Estimates, from a fitted model

For each compound: ML-estimated band-gap energy [eV]; ML-estimated volume modulus [GPa]; ML-estimated high-frequency dielectric constant; ML-estimated atomic volume [Å³]; ML-estimated formation enthalpy [eV/atom]
Ge0.8Zr0.2O: 2.3 61 6.0 15.44 -1.9
Co0.9Cd0.1Cl2: 3.8 25.5 3.50 21.7 -1.1
SiO1.2S0.8: 5.9 26.7 3.05 18.37 -2.2
CoRbBr3: 2.9 16.8 3.27 29.5 -1.3
La0.05Nd0.95Ta7O19: 4.3 193 4.79 12.38 -3.2
HNO5SiZn: 4.5 47.1 2.67 10.84 -1.6
Al0.14Ga2.86Fe: 0.40 99 20.7 15.97 -0.21
Ba0.25Sr1.75ZnTeO6: 4.2 137 3.69 12.81 -2.4
Si0.96Au0.04: 0.70 94 14.0 18.98 0.00
VSF: 1.4 60 6.1 14.55 -2.1
ScGa(KTe2)2: 1.4 19.2 6.4 33.0 -1.1
K0.95Rb0.05SnIrS4: 1.6 33.7 6.2 24.1 -0.76
K0.02Tl0.98Se: 0.79 26.0 10.9 28.3 -0.31
YTl2Bi3Te3Se6: 0.37 36.5 17.3 30.1 -0.59
CsSnF0.34Br2.66: 2.0 15.1 4.57 37.2 -1.5
CdAsS2Br: 2.3 31.9 6.9 23.6 -0.55
BeTa1.98Sn0.02N4 [R-3]: 1.8 249 9.6 10.64 -1.1
Mg0.6Fe2.4O4: 2.0 189 5.1 10.44 -1.9
AgMgTbAs2: 0.8 63 11.7 22.1 -0.9
ZnCsAsS3: 2.7 18.4 4.50 27.7 -0.9
Cd2Rb3Cl7: 4.9 23.5 2.75 29.2 -1.8
H3Pr: 2.2 75 8.3 10.88 -0.60
Ag2CdK2S6: 2.1 27.0 5.0 24.7 -0.65
Zn0.672Cd0.168Be0.04Mg0.12Se: 2.6 62 5.7 23.6 -0.9
AgMnLi3As2: 0.8 41.6 10.0 17.61 -0.55
Ga2O2.76S0.24: 4.2 165 3.68 11.66 -2.2
CrGaNa2S4: 2.0 47.6 5.3 19.79 -1.2
In0.37Ga1.63HgSe4: 1.9 39.3 7.4 25.8 -0.60
Cs1.95Rb0.05NaVCl6: 2.6 20.7 2.91 27.8 -2.0
Bi6ZrDy2Se14: 0.61 46.0 15.1 27.2 -0.8
CoVFe2O6: 1.6 158 5.9 10.63 -1.9
SnRb4O3: 2.5 22.2 3.22 25.4 -1.5